Rough figures, taken from calculations and perturbed at random.

Q: What is the approximate DFT (r2SCAN) E_seg (from bulk Si) for the Si0.75Ge0.25/Si(001) interface containing Cu interstitials (at a coverage of 0.84 × 10¹⁴ atoms cm⁻²) (remark: the alloy is an ordered stand-in)? A: -0.06 eV.
Checked the approximate hybrid DFT (HSE06) impurity segregation energy (interface minus bulk Si0.75Ge0.25) for an interfacial As_Ge or As_Si defect in the Si0.75Ge0.25/Si(110) heterostructure (at a coverage of 1.19 × 10¹⁴ atoms cm⁻²) (remark: the alloy is an ordered stand-in) and got about 0.04 eV.
According to approximate DFT (r2SCAN), the E_seg (from bulk Si) for Cl as an interstitial at the interface of Si0.75Ge0.25 on Si(110) (0.6×10¹⁴ per cm²) (remark: the alloy is an ordered stand-in) equals about -0.1 eV.
Based on approximate DFT (r2SCAN), the impurity segregation energy (interface minus bulk In0.25Ga0.75N) for H as an interstitial at the interface of In0.25Ga0.75N on GaN(0001) (0.95×10¹⁴ per cm²) is estimated at about -0.08 eV.
